Rough figures, taken from calculations and perturbed at random

sinoite (disilicon dinitride oxide), V(Si)-F(O) associate by approximate HSE06 (remark: the host may rearrange around F_O–v_Si(0); v_Si can rearrange into a lower defect) → pairing energy for F(O)⁺¹ + V(Si)⁻¹ -> (F(O)-V(Si))⁰ (energy cost of separating the pair) 4.1 eV
rhombohedral perovskite lanthanum aluminium oxide, H(i)-N(O) associate by approximate HSE06 → pairing energy for N(O)⁻¹ + H(i)⁻¹ -> (N(O)-H(i))⁻² (energy cost of separating the pair) 0.09 eV
monoclinic ZrO2 [P21/c], C on O's site next to Nb on Zr's site by approximate HSE06 (remark: C_O–Nb_Zr(+7) may not be converged; the host may rearrange around C_O–Nb_Zr(+5); C_O–Nb_Zr(+5) may not be converged) → ε(+7/+5) − Ev 2.29 eV
corundum (aluminum(III) oxide), Zn(Al)-La(Al) associate by approximate HSE06 → ε(+1/0) − Ev 1.06 eV
germanium (Ge), Sb(Ge)-N(Ge) associate by approximate HSE06 → pairing energy for neutral pair from neutral constituents (energy cost of separating the pair) 1.79 eV
magnesium monoxide (MgO), N(O) defect by approximate HSE06 → Ec − ε(0/-1) 4.27 eV
rutile tin(IV) oxide [P42/mnm], Sb(Sn)-N(O) associate by approximate HSE06 (remark: N_O–Sb_Sn(+6) may not be converged; the host may rearrange around N_O–Sb_Sn(+6)) → ε(+6/+1) − Ev 0.98 eV
2H-MoS2 [P63/mmc], C on S's site next to N on S's site by approximate HSE06 → pairing energy for C(S)⁰ + N(S)⁻¹ -> (C(S)-N(S))⁻¹ (energy cost of separating the pair) 0.56 eV